Properties predicted by machine learning

Compound & Symmetry & Case & Method & Remark & Result \\
\hline
ordered YAs0.2P0.8 & I4/m & - & ML-r²SCAN & - & universal anisotropy index 0.38 \\
LiO5PS & P-1 & - & ML-r²SCAN & - & hydrostatic bulk modulus 26 GPa \\
amorphous Si51Te27Co13B9 oxynitride with 28% N & - & - & ML-r2SCAN with HSE06's shift & a learned potential made the glass; this method failed a lab check & refractive index at 633 nm 1.889 \\
CsCeF4 (cesium cerium fluoride) & C2/c & - & ML-r2SCAN+U & - & largest atomic moment 0.99 μB \\
GeMg2P4Si & I-4 & Sb_Ge center & ML-HSE & further charges may be stable & transition level below conduction band (0/-1) 0.12 eV \\
Cu4Fe8N4NiRe3 & R3m & - & ML-r²SCAN & - & sunlight absorbed by an opaque piece 42.3 % \\
intermetallic TiMg5Zn4 & P4/mmm & - & ML-r²SCAN & - & Poisson ratio 0.277 \\
Ba2RaSc2Si3O12 & P21/c & - & ML-r²SCAN & - & total infrared intensity 16686 km/mol \\
YVO4 (yttrium vanadium oxide) & P1 & - & ML-HSE & - & birefringence 0.127 \\
MoO6Se & P4/n & - & ML-r²SCAN & - & zero point energy 80 meV/atom \\
As6Fe3MnNi2O24 & R3 & - & ML-HSE & - & estimated least direct gap 2.20 eV \\
Y2TiMoS8 (yttrium titanium molybdenum sulfide) & I-4 & - & ML-r²SCAN & - & hole Frohlich coupling 1.31 \\
Ge3S4V & P2/m & - & ML-r²SCAN & - & highest plasma frequency 2.99 eV \\
Ac5Gd3O12 & P1 & - & ML-r2SCAN shifted to the HSE06 gap & - & birefringence at 589 nm 0.0035 \\
amorphous P67Ni33 oxide & - & - & ML-r2SCAN with HSE06's shift & a learned potential made the glass; this method failed a lab check & refractive index at 633 nm 1.615 \\
C2O12Se4Ta & P-3c1 & - & ML-r2SCAN+U and HSE06 & - & reflectance below the gap 0.110 \\
intermetallic ZrVGa4 & P6/mmm & - & ML-r²SCAN & - & permittivity at 633 nm (ε2) 22.7 \\
ordered Sr0.75Ca0.25O & Cmmm & Br_O center & ML-r2SCAN with HSE06 band edges & further charges may be stable & transition level below conduction band (+1/0) 0.00 eV \\
intermetallic Hf3Pt2In3 & Immm & - & ML-r²SCAN & - & absorption of a small sphere in water (400 to 700 nm) 12.9 μm²/μm³ \\
V3In3C (vanadium indium carbide) & Fd-3m & - & ML-r²SCAN & - & rms Fermi velocity 2.12 ×10⁵ m/s \\
Y3Ru2PtSn3 & P-62m & - & ML-r²SCAN & - & permittivity at 633 nm (ε1) 6.5 \\
Ca2La2ScGa4Cu5Au6 & P-4m2 & - & ML-r²SCAN & - & lowest plasmon 12.3 eV \\
Ba2CoO6Te & Fm-3m & - & ML-r2SCAN+U & - & net moment 0.000 μB per atom \\
N4Si2Sr3 & Imma & - & ML-r²SCAN & - & permittivity at 633 nm (ε2) 1.4 \\